Approximate values from a learned model for known or invented materials

We ran ML-r²SCAN+rVV10 on amorphous P0.59Si0.41O1.967N0.219 (remark: a learned potential made the glass) and found that its density is 2.5 g/cm³.

When amorphous W71Ta29 is calculated with ML-r²SCAN (remark: a learned potential made the glass), the density is 16.6 g/cm³.

We ran ML-r²SCAN+rVV10 on amorphous Ta63Si31Sr6 oxide (remark: a learned potential made the glass) and found that its density is 5.8 g/cm³.

When amorphous Co60Fe24Sc3B13 is calculated with ML-r²SCAN (remark: a learned potential made the glass), the density is 8.0 g/cm³.

When amorphous Sb34Se66 is calculated with ML-r²SCAN+rVV10 (remark: a learned potential made the glass), the density is 5.1 g/cm³.

When amorphous Ni50Fe30Sc5B15 is calculated with ML-r²SCAN (remark: a learned potential made the glass), the density is 7.7 g/cm³.

We ran ML-r²SCAN+rVV10 on amorphous Mg24Si11Te65 (remark: a learned potential made the glass) and found that its density is 4.6 g/cm³.

We ran ML-r²SCAN+rVV10 on amorphous Ge6As53Te41 (remark: a learned potential made the glass) and found that its density is 5.2 g/cm³.

When amorphous Si73Cr27 oxide is calculated with ML-r²SCAN+rVV10 (remark: a learned potential made the glass), the density is 2.7 g/cm³.

We ran ML-r²SCAN+rVV10 on amorphous Zn0.74Al0.19Y0.07O0.714N0.278 (remark: a learned potential made the glass) and found that its density is 4.9 g/cm³.

We ran ML-r²SCAN+rVV10 on amorphous Sb5Te7Se88 (remark: a learned potential made the glass) and found that its density is 4.5 g/cm³.

When amorphous 66.7CaO-33.3Al2O3 (mol%) is calculated with ML-r²SCAN+rVV10 (remark: a learned potential made the glass), the density is 2.9 g/cm³.

When amorphous In7Sb15Te78 is calculated with ML-r²SCAN+rVV10 (remark: a learned potential made the glass), the density is 5.8 g/cm³.

When amorphous 73.2SnO2-9.3In2O3-17.5BaO (mol%) is calculated with ML-r²SCAN+rVV10 (remark: a learned potential made the glass), the density is 6.3 g/cm³.

When amorphous 75.4HfO2-11.5SrO-4.7Al2O3-8.4ZrO2 (mol%) is calculated with ML-r²SCAN+rVV10 (remark: a learned potential made the glass), the density is 8.1 g/cm³.

When amorphous N69Al22Ba9 oxide is calculated with ML-r²SCAN+rVV10 (remark: a learned potential made the glass), the density is 3.4 g/cm³.

We ran ML-r²SCAN+rVV10 on amorphous 60In2O3·40SnO2 (remark: a learned potential made the glass) and found that its density is 6.8 g/cm³.

We ran ML-r²SCAN+rVV10 on amorphous Ag21Si15Se64 (remark: a learned potential made the glass) and found that its density is 5.1 g/cm³.

We ran ML-r²SCAN+rVV10 on amorphous 84.1SiO2·7.2ZnO·6.2MgO·2.6Al2O3 (remark: a learned potential made the glass) and found that its density is 2.4 g/cm³.

We ran ML-r²SCAN on amorphous Co64Ta24B12 (remark: a learned potential made the glass) and found that its density is 11.7 g/cm³.

When amorphous P9Se91 is calculated with ML-r²SCAN+rVV10 (remark: a learned potential made the glass), the density is 4.0 g/cm³.

When amorphous Al91In9 oxide is calculated with ML-r²SCAN+rVV10 (remark: a learned potential made the glass), the density is 3.6 g/cm³.

When amorphous 50In2O3-41.3GeO2-8.7Ga2O3 (mol%) is calculated with ML-r²SCAN+rVV10 (remark: a learned potential made the glass), the density is 6.1 g/cm³.

When amorphous Ca56Si44 oxide is calculated with ML-r²SCAN+rVV10 (remark: a learned potential made the glass), the density is 2.9 g/cm³.

When amorphous 60.6Ta2O5-31.7B2O3-7.7SrO (mol%) is calculated with ML-r²SCAN+rVV10 (remark: a learned potential made the glass), the density is 6.0 g/cm³.

We ran ML-r²SCAN+rVV10 on amorphous Al33In21Sb20Te26 (remark: a learned potential made the glass) and found that its density is 5.2 g/cm³.

We ran ML-r²SCAN+rVV10 on amorphous 83.5La2O3·16.5CaO (remark: a learned potential made the glass) and found that its density is 6.0 g/cm³.

When amorphous Pb53As47 is calculated with ML-r²SCAN+rVV10 (remark: a learned potential made the glass), the density is 7.7 g/cm³.

We ran ML-r²SCAN+rVV10 on amorphous Si0.8Hf0.12Y0.08O1.149N0.541 (remark: a learned potential made the glass) and found that its density is 3.7 g/cm³.

We ran ML-r²SCAN+rVV10 on amorphous In59Zn25Sn10Hf6 oxide (remark: a learned potential made the glass) and found that its density is 6.8 g/cm³.

We ran ML-r²SCAN+rVV10 on amorphous 42.9Al2O3-57.1ZnO (mol%) (remark: a learned potential made the glass) and found that its density is 3.9 g/cm³.

When amorphous TaO1.383N0.745 is calculated with ML-r²SCAN+rVV10 (remark: a learned potential made the glass), the density is 8.6 g/cm³.